Estimates for ideal, clean interfaces

Q: What does ML-predicted r2SCAN+rVV10 give for Pnnm Pd2B(010) on P63/mmc Ho(10-11)?
A: The work of separation is 3.85 J/m².

Task: estimate the ML-predicted r2SCAN+rVV10 result for P63/mmc Mg(10-11) on Ccce AuSn4(001).
Answer: work of separation 1.3 J/m²

Task: estimate the ML-predicted r2SCAN+rVV10 result for RuO₂(101)/LaRh₂(110).
Answer: work of separation 3.04 J/m²

Task: estimate the ML-predicted r2SCAN+rVV10 result for TmTl(100)/CaO₂(001) (remark: this method failed a lab check: work of separation).
Answer: work of separation 6.7 J/m²